ML-r²SCAN+rVV10 with HSE06 band edges predicts that Ru(0001) in contact with orthorhombic perovskite-type CaTiO3(001) has an electron injection barrier of 0.29 eV.